# Learned estimates of DFT results for real and hypothetical materials

Pd$_{12}$Sc$_{3}$Sb [P$\bar{4}$m2], (112) slab; ML-DFT-r2SCAN; surface energy σ 1.6 J/m²
SrNi4O8 [R-3m], Sr and Ni on each other's sites, charge: 0; ML-r2SCAN+U; formation energy of a close antisite pair 3.8 eV
hexagonal CdS(11$\bar{2}$0)/rhombohedral KLaO$_{2}$(10$\bar{1}$4) interface, lattice match 2; ML-r2SCAN+rVV10 with HSE06 band edges; valence band discontinuity ΔE$_{v}$ (positive if higher in the film) 0.1 eV
MnFe2CoB2 [Fmm2]; ML-r2SCAN, quasi-harmonic to first order; r2SCAN-calculated average linear thermal expansivity at T = 300 K 9 ppm/K
TbFe4Ge2 (0 0 1) [P42/mnm, tetragonal]; ML-r2SCAN+rVV10; workfunction 3.7 eV
Bi$_{2}$CaS$_{4}$ [Pnma], (302) slab; ML-r2SCAN+rVV10; surface energy σ 0.6 J/m²
NbCuLi$_{2}$Se$_{2}$Po$_{2}$ [Cmm2], temperature: 300; ML-DFT-r2SCAN; lattice contribution to the thermal conductivity at 300 K (directional average, single isotope per element, r2SCAN + BTE) 2.6 W m⁻¹ K⁻¹
Ti$_{9}$Re$_{6}$Hg$_{3}$Ge$_{2}$Pd$_{4}$Au$_{3}$ [P6$_{3}$mc]; ML-DFT-PBEsol; bulk modulus K 182 GPa
InCr$_{4}$Si$_{4}$ [Pnna]; ML-OFR2; E$_{form}$ -0.1 eV atom⁻¹
Pt(C) alloy at 800 K; ML-DFT-r2SCAN; ΔG$_{seg}$ at grain boundaries -0.3 eV
Au$_{4}$Mg [I4/m], (121) slab; ML-RPBE; carbon adsorption energy calculated with the RPBE functional 4.2 eV
Be$_{3}$HfBa$_{3}$O$_{8}$ [Fm$\bar{3}$m]; ML-DFT-r2SCAN; high-frequency dielectric constant ε$_{∞}$ 3.6